Au$_2$RhNi (No. 123) by ML-r²SCAN -> predicted E$_{gap}$ 0.00 eV
Li3Lu(TlO3)2 (P1) by ML-r²SCAN -> predicted E$_{gap}$ 1.49 eV
Hf$_2$Ge$_2$SbTe (No. 29) by ML-r²SCAN+rVV10 -> predicted E$_{gap}$ 0.00 eV
PtCaSrBa$_2$ (No. 123) by ML-PBEsol -> predicted E$_{gap}$ 0.00 eV
SnCuMnY$_6$Sr$_6$Se$_{18}$ (No. 63) by ML-r²SCAN -> predicted E$_{gap}$ 0.12 eV
PdZn$_2$F$_8$ (No. 82) by ML-r²SCAN -> predicted E$_{gap}$ 1.91 eV
La$_2$YCBi (No. 123) by ML-r²SCAN+rVV10 -> predicted E$_{gap}$ 0.00 eV
Sn$_4$AuAs$_2$ (No. 2) by ML-r²SCAN -> predicted E$_{gap}$ 0.00 eV
InCdHg$_2$AgTeS$_4$ (No. 20) by ML-r²SCAN+rVV10 -> predicted E$_{gap}$ 0.28 eV
PaBa$_2$RbCs$_2$S$_6$ (No. 6) by ML-r²SCAN+rVV10 -> predicted E$_{gap}$ 2.11 eV
Pt$_{10}$Pd$_2$Mo$_3$Zn$_{12}$Nb$_3$ (No. 186) by ML-r²SCAN -> predicted E$_{gap}$ 0.00 eV
Y$_{18}$ZnCu$_2$Si$_{31}$Hg (No. 8) by ML-r²SCAN -> predicted E$_{gap}$ 0.00 eV
Ni$_3$Co$_3$TmPSe$_{13}$ (No. 62) by ML-r²SCAN (remark: 4f levels left out) -> predicted E$_{gap}$ 0.00 eV
Au$_3$Ge (No. 225) by ML-r²SCAN -> predicted E$_{gap}$ 0.00 eV
MnAlNbO5 (P63mc) by ML-r²SCAN+U+rVV10 -> predicted E$_{gap}$ 1.97 eV
Sn$_2$Pd$_2$Sr$_3$ (No. 12) by ML-r²SCAN -> predicted E$_{gap}$ 0.00 eV